Neural-network predictions for known or invented materials (not simulated directly):

With ML-r2SCAN+rVV10, we obtain for amorphous Ge–Sb–S (36 at.% Ge, 32 at.% Sb and 32 at.% S) (remark: a learned potential made the glass) a mass density ρ_m of 4.70 g/cm^3.

With ML-r2SCAN+rVV10, we obtain for amorphous Zr50Si25Al18Ta7 oxide (remark: a learned potential made the glass) a mass density ρ_m of 4.52 g/cm^3.

Calculations on amorphous Ga–Sb–S (27 at.% Ga, 5 at.% Sb and 68 at.% S) with ML-r2SCAN+rVV10 (remark: a learned potential made the glass) yield a mass density ρ_m of 3.15 g/cm^3.

With ML-r2SCAN+rVV10, we obtain for amorphous Ge-Si-Zr-O (cation ratio Ge:Si:Zr = 79:13:8) (remark: a learned potential made the glass) a mass density ρ_m of 3.55 g/cm^3.

Calculations on amorphous SiHfAlON (22.9 at.% Si, 9.5 at.% Hf, 7.1 at.% Al, 30.2 at.% O and 30.2 at.% N) with ML-r2SCAN+rVV10 (remark: a learned potential made the glass) yield a mass density ρ_m of 4.75 g/cm^3.

Calculations on amorphous Ge-Zr-O (cation ratio Ge:Zr = 81:19) with ML-r2SCAN+rVV10 (remark: a learned potential made the glass) yield a mass density ρ_m of 4.01 g/cm^3.

With ML-r2SCAN+rVV10, we obtain for amorphous silicon zinc hafnium oxide (Zn/(Si+Zn+Hf) = 0.33, Hf/(Si+Zn+Hf) = 0.32) (remark: a learned potential made the glass) a mass density ρ_m of 5.69 g/cm^3.

Calculations on amorphous Ge–Si–Sb–Se (7 at.% Ge, 25 at.% Si, 27 at.% Sb and 41 at.% Se) with ML-r2SCAN+rVV10 (remark: a learned potential made the glass) yield a mass density ρ_m of 4.32 g/cm^3.

Calculations on amorphous Ga–Ge–Te–Se (29 at.% Ga, 7 at.% Ge, 13 at.% Te and 51 at.% Se) with ML-r2SCAN+rVV10 (remark: a learned potential made the glass) yield a mass density ρ_m of 4.82 g/cm^3.

Calculations on amorphous Ge–As–Se (14 at.% Ge, 23 at.% As and 63 at.% Se) with ML-r2SCAN+rVV10 (remark: a learned potential made the glass) yield a mass density ρ_m of 4.27 g/cm^3.

With ML-r2SCAN+rVV10, we obtain for amorphous As–Sb–Se (47 at.% As, 10 at.% Sb and 43 at.% Se) (remark: a learned potential made the glass) a mass density ρ_m of 4.70 g/cm^3.

Calculations on amorphous silicon phosphorus aluminum oxide (P/(Si+P+Al) = 0.17, Al/(Si+P+Al) = 0.15) with ML-r2SCAN+rVV10 (remark: a learned potential made the glass) yield a mass density ρ_m of 2.29 g/cm^3.

Calculations on Co–Ti–B glass (72 at.% Co, 13 at.% Ti and 15 at.% B) with ML-r2SCAN meta-GGA (remark: a learned potential made the glass) yield a mass density ρ_m of 7.84 g/cm^3.

Calculations on amorphous Si65Al18B17 oxynitride with 82% N with ML-r2SCAN+rVV10 (remark: a learned potential made the glass) yield a mass density ρ_m of 2.89 g/cm^3.

With ML-r2SCAN+rVV10, we obtain for amorphous boron aluminum oxide (B₀.₅₇Al₀.₄₃O₁.₅) (remark: a learned potential made the glass) a mass density ρ_m of 2.39 g/cm^3.

With ML-r2SCAN+rVV10, we obtain for amorphous hafnium tantalum oxide (Ta/(Hf+Ta) = 0.43) (remark: a learned potential made the glass) a mass density ρ_m of 8.74 g/cm^3.

Calculations on amorphous Al65Ga22W13 oxide with ML-r2SCAN+rVV10 (remark: a learned potential made the glass) yield a mass density ρ_m of 4.35 g/cm^3.

Calculations on amorphous Sb–Te–S (16 at.% Sb, 24 at.% Te and 60 at.% S) with ML-r2SCAN+rVV10 (remark: a learned potential made the glass) yield a mass density ρ_m of 3.98 g/cm^3.

Calculations on amorphous zirconium aluminum lanthanum yttrium oxide (Al/(Zr+Al+La+Y) = 0.25, La/(Zr+Al+La+Y) = 0.2, Y/(Zr+Al+La+Y) = 0.13) with ML-r2SCAN+rVV10 (remark: a learned potential made the glass) yield a mass density ρ_m of 5.17 g/cm^3.

With ML-r2SCAN+rVV10, we obtain for Sn–Hf–Ge glass (45 at.% Sn, 26 at.% Hf and 29 at.% Ge) (remark: a learned potential made the glass) a mass density ρ_m of 8.54 g/cm^3.

With ML-r2SCAN+rVV10, we obtain for amorphous As39Zn29Se32 (remark: a learned potential made the glass) a mass density ρ_m of 4.82 g/cm^3.

Calculations on amorphous silicon boron strontium oxide (B/(Si+B+Sr) = 0.44, Sr/(Si+B+Sr) = 0.09) with ML-r2SCAN+rVV10 (remark: a learned potential made the glass) yield a mass density ρ_m of 2.35 g/cm^3.

With ML-r2SCAN+rVV10, we obtain for amorphous Ga25Ge4Se54Te17 (remark: a learned potential made the glass) a mass density ρ_m of 4.81 g/cm^3.

With ML-r2SCAN+rVV10, we obtain for amorphous Co–Ge–Se (39 at.% Co, 28 at.% Ge and 33 at.% Se) (remark: a learned potential made the glass) a mass density ρ_m of 6.27 g/cm^3.

Calculations on amorphous Ni78Si22 with ML-r2SCAN meta-GGA (remark: a learned potential made the glass) yield a mass density ρ_m of 8.02 g/cm^3.

Calculations on amorphous zirconium phosphorus oxide (P/(Zr+P) = 0.36) with ML-r2SCAN+rVV10 (remark: a learned potential made the glass) yield a mass density ρ_m of 4.25 g/cm^3.

With ML-r2SCAN meta-GGA, we obtain for Co–Fe–Y–Si glass (65 at.% Co, 21 at.% Fe, 10 at.% Y and 4 at.% Si) (remark: a learned potential made the glass) a mass density ρ_m of 7.65 g/cm^3.

With ML-r2SCAN+rVV10, we obtain for amorphous Hf55Al45 oxide (remark: a learned potential made the glass) a mass density ρ_m of 7.20 g/cm^3.

With ML-r2SCAN+rVV10, we obtain for amorphous boron aluminum silicon oxide (Al/(B+Al+Si) = 0.33, Si/(B+Al+Si) = 0.09) (remark: a learned potential made the glass) a mass density ρ_m of 2.23 g/cm^3.

Calculations on amorphous niobium zirconium oxide (Zr/(Nb+Zr) = 0.41) with ML-r2SCAN+rVV10 (remark: a learned potential made the glass) yield a mass density ρ_m of 4.85 g/cm^3.

With ML-r2SCAN+rVV10, we obtain for amorphous yttrium zirconium oxide (Zr/(Y+Zr) = 0.46) (remark: a learned potential made the glass) a mass density ρ_m of 5.31 g/cm^3.

Calculations on amorphous Hf37W34Li29 oxide with ML-r2SCAN+rVV10 (remark: a learned potential made the glass) yield a mass density ρ_m of 6.69 g/cm^3.